Estimated by a model fitted to DFT

Compound  Functional  Work of separation (WoS) [J/m2]
Pm-3m CoGa(110) on Pm-3m Ti3InN(100)  estimated r²SCAN+rVV10  3.42